ReFeSb in Pnma
functional: ML-DFT-r2SCAN
universal elastic anisotropy index: 1.87

Cs3Tl2Cl9 in R-3c, #167
functional: ML-r²SCAN+rVV10
universal elastic anisotropy index: 0.270

Y6CoSn2 in P-62m, #189
functional: ML-DFT-r2SCAN
universal elastic anisotropy index: 0.48

YVCu4Si6O16 in P-1, #2
functional: ML-r²SCAN+U
universal elastic anisotropy index: 2.01

BaHfMg4 in Pmm2, #25
functional: ML-DFT-r2SCAN
universal elastic anisotropy index: 1.54

La2Pd6TiAs in P-6, #174
functional: ML-DFT-r2SCAN
universal elastic anisotropy index: 0.29

Pt2AgSn2 in P-3m1
functional: ML-DFT-r2SCAN
universal elastic anisotropy index: 0.55

SrScGa in P4/nmm, #129
functional: ML-DFT-r2SCAN
universal elastic anisotropy index: 0.48

Mg4Sc4Ga2SeO12 in Aea2, #41
functional: ML-DFT-r2SCAN
universal elastic anisotropy index: 0.45

VRh5Al4 in P4/mmm
functional: ML-DFT-r2SCAN
universal elastic anisotropy index: 0.108

La2CuTiS5 in Cmc21
functional: ML-DFT-r2SCAN
universal elastic anisotropy index: 0.252

ordered TiTe1.5S1.5 in Pm, #6
functional: ML-r²SCAN+rVV10
universal elastic anisotropy index: 4.2